Machine-learning estimates, not calculations

A Si atom occupying an O lattice site next to an interstitial H atom (Si_{O}–H_{i}) in zincite (zinc(II) oxide) was studied in ML-estimated HSE (remark: shallow levels aren't counted), where its transition level above valence band (+5/+3) equals 0.13 eV.
Within ML-estimated HSE, a Ti atom occupying a Zr lattice site next to a W atom occupying a Zr lattice site (Ti_{Zr}–W_{Zr}) in monoclinic zirconium dioxide (remark: shallow levels aren't counted) is found to have a transition level above valence band (+1/0) of 3.48 eV.
La on Hf's site next to interstitial Fe in monoclinic HfO2 [P21/c] was studied in ML-HSE (remark: shallow levels aren't counted), where its transition level above valence band (-2/-3) equals 5.64 eV.
Within ML-predicted HSE, a C atom occupying a Si lattice site next to an O antisite on the Si site (C_{Si}–O_{Si}) in α-quartz silicon dioxide (remark: shallow levels aren't counted) is found to have a transition level above valence band (0/-1) of 4.82 eV.
An interstitial Li atom next to an interstitial Mn atom (Li_{i}–Mn_{i}) in α-gallium(III) nitride was studied in surrogate HSE (remark: shallow levels aren't counted), where its transition level above valence band (+2/+1) equals 1.9 eV.
Within ML-estimated HSE, a B antisite on the N site next to an Y atom occupying a B lattice site (B_{N}–Y_{B}) in hexagonal boron nitride (remark: shallow levels aren't counted) is found to have a transition level above valence band (+1/0) of 2.19 eV.
A Mg atom occupying an Al lattice site next to a Ni atom occupying an Al lattice site (Mg_{Al}–Ni_{Al}) in sapphire (aluminum oxide) was studied in ML-estimated HSE (remark: shallow levels aren't counted), where its transition level above valence band (+2/+1) equals 0.11 eV.
Within ML-HSE, Sn on Zn's site next to Sr on Ga's site in InGaZnO4 [P2/m] (an ordered alloy) (remark: shallow levels aren't counted) is found to have a transition level above valence band (+2/+1) of 0.18 eV.
Within ML-estimated HSE, As on N's site next to Si on Al's site in wurtzite AlN [P63mc] (remark: shallow levels aren't counted) is found to have a transition level above valence band (+3/+2) of 0.07 eV.
Sr on Ga's site next to W on Ga's site in beta-Ga2O3 [C2/m] was studied in ML-estimated HSE (remark: shallow levels aren't counted), where its transition level above valence band (0/-1) equals 3.95 eV.
Within ML-HSE, N on O's site next to Ti on In's site in bixbyite In2O3 [Ia-3] (remark: shallow levels aren't counted) is found to have a transition level above valence band (+5/+4) of 0.61 eV.
Substitutional Mg next to substitutional S (Mg_{Si}–S_{Si}) in silicon-I was studied in estimated HSE (remark: shallow levels aren't counted), where its transition level above valence band (+1/0) equals 0.07 eV.
Within estimated HSE, a Fe atom occupying a Hf lattice site next to a Sr atom occupying a Hf lattice site (Fe_{Hf}–Sr_{Hf}) in HZO (HfZrO4) [Pc] (an ordered alloy) (remark: shallow levels aren't counted) is found to have a transition level above valence band (+2/+1) of 0.45 eV.
A Sr atom occupying a La lattice site next to a Zr atom occupying a La lattice site (Sr_{La}–Zr_{La}) in rhombohedral perovskite LAO was studied in ML-estimated HSE (remark: shallow levels aren't counted), where its transition level above valence band (+1/0) equals 0.21 eV.
Within ML-predicted HSE, a Na atom occupying a Si lattice site next to a Sn atom occupying a Si lattice site (Na_{Si}–Sn_{Si}) in β-silicon nitride [P6_3/m] (remark: shallow levels aren't counted) is found to have a transition level above valence band (0/-1) of 0.94 eV.
Cr on Si's site next to Ga on Ge's site in zinc-blende SiGe [F-43m] (an ordered alloy) was studied in surrogate HSE (remark: shallow levels aren't counted), where its transition level above valence band (0/-1) equals 0.48 eV.